# Machine-learning estimates for possibly hypothetical materials (not first-principles results)

ML-r²SCAN+U run on MgMoF6 [R-3] finished: vibrational zero-point energy = 54.5 meV per atom
ML-r²SCAN run on Ba2MnZn2As2O2 [I4/mmm] finished: largest local moment = 4.1 Bohr magnetons
ML-r²SCAN run on cubic GaRh6Ir [Fm-3m, cubic] finished: modulus of hydrostatic compression = 280 GPa
ML-r²SCAN run on monoclinic Ni3S2F2 [P2_1/c, monoclinic] finished: average sound velocity = 3.01 km/s
ML-r²SCAN run on trigonal Tl2MnO5 [P-3, trigonal] finished: lowest energy among non-FM spin configurations, referenced to FM = -2 meV per magnetic atom
ML-r²SCAN run on hexagonal BNb2N3 [P6_3/mmc, hexagonal] finished: density of states at the Fermi level = 0.098 per eV per atom
ML-r²SCAN+rVV10 run on Sn(100) deposited on HfN(110) (rock salt type) (remark: this method failed a lab check) finished: Young–Dupré contact angle = 0 °
ML-r²SCAN run on trigonal Ag2CrO2 [P-3m1, trigonal] finished: magnetic transition temperature from mean-field theory (MFT) = 218 K